Au(001) on WB(110) was studied in ML-r2SCAN+rVV10 (remark: this method failed a lab check), where its ideal work of separation equals 2.60 J/m^2.
Within ML-r2SCAN+rVV10, TiN(001) on TiB(101) (remark: this method failed a lab check) is found to have an ideal work of separation of 2.55 J/m^2.
Tl(0001) on TiAl-terminated Ti3AlN(111) was studied in ML-r2SCAN+rVV10 (remark: this method failed a lab check), where its ideal work of separation equals 1.99 J/m^2.
Co(0001) on ZrC(001) (rock salt structure) was studied in ML-r2SCAN+rVV10 (remark: this method failed a lab check), where its ideal work of separation equals 2.95 J/m^2.
Sr(001) on SnO2(101) (rutile structure) was studied in ML-r2SCAN+rVV10 (remark: this method failed a lab check), where its ideal work of separation equals 3.04 J/m^2.
Within ML-r2SCAN+rVV10, TiAl(101) on W2C(111) (ζ-Fe2N structure) (remark: this method failed a lab check) is found to have an ideal work of separation of 3.80 J/m^2.
Within ML-r2SCAN+rVV10, Cu(001) on Sr-ended SrZrO3(101) (orthorhombic perovskite structure) (remark: this method failed a lab check) is found to have an ideal work of separation of 1.07 J/m^2.
Tl(0001) on Zr-ended CaZrO3(010) (orthorhombic perovskite structure) was studied in ML-r2SCAN+rVV10 (remark: this method failed a lab check), where its ideal work of separation equals 0.61 J/m^2.
Within ML-r2SCAN+rVV10, V(110) on KBr(001) (remark: this method failed a lab check) is found to have an ideal work of separation of 0.50 J/m^2.
Within ML-r2SCAN+rVV10, Ni(111) on C54-type TiSi2(010) (remark: this method failed a lab check) is found to have an ideal work of separation of 4.13 J/m^2.
Within ML-r2SCAN+rVV10, Pt3Sn(111) on CaWO4(112) (scheelite structure) (remark: this method failed a lab check) is found to have an ideal work of separation of 0.60 J/m^2.
Within ML-r2SCAN+rVV10, TiAl(101) on corundum-type In2O3(11−20) (remark: this method failed a lab check) is found to have an ideal work of separation of 3.40 J/m^2.
Within ML-r2SCAN+rVV10, NiAl(110) on CdF2(111) (remark: this method failed a lab check) is found to have an ideal work of separation of 0.93 J/m^2.
Ga(010) on polar orthorhombic hafnia-type HfO2(100) was studied in ML-r2SCAN+rVV10 (remark: this method failed a lab check), where its ideal work of separation equals 0.88 J/m^2.
Ti(0001) on LaPO4(010) was studied in ML-r2SCAN+rVV10 (remark: this method failed a lab check), where its ideal work of separation equals 1.37 J/m^2.
Within ML-r2SCAN+rVV10, Ga(010) on BeAl2O4(101) (olivine structure) (remark: this method failed a lab check) is found to have an ideal work of separation of 1.03 J/m^2.